Neural-network predictions:

crystal & symmetry & system & method & result \\
\hline
R-3m B6O(01-12) on P31c Si3N4(10-10) & - & - & ML-r2SCAN+rVV10 with HSE06 band edges & ΔEv (film relative to the substrate) 0.9 eV \\
BaSrZr8(PO4)12 & #2 & - & ML-r2SCAN & effective mass of electrons 20 m_0 \\
CaLa6Mg2 & #12 & (10-1)-oriented surface & ML-r2SCAN & surface energy σ 0.7 J/m2 \\
Ag2AuPTe4 & #121 & - & an ML model of the bands' velocities (r2SCAN, with PBEsol's spin-orbit correction) & unscreened plasma frequency ωp from the r²SCAN functional 1.2 eV \\